Estimates from a network trained on simulations for materials that may not exist (not simulated directly)

compound & method & remark & result \\
\hline
crystalline OsSb electrode on amorphous Al$_2$O$_3$ & ML-DFT (r2SCAN) & a learned potential made the glass; this method failed a lab check & effective work function 4.6 eV \\
Pm-3m Sc3InN(100) on R-3m YOF(0001) & ML-r2SCAN+rVV10 with HSE06 band edges & this method failed a lab check & φ$_{Bn}$ 1.4 eV \\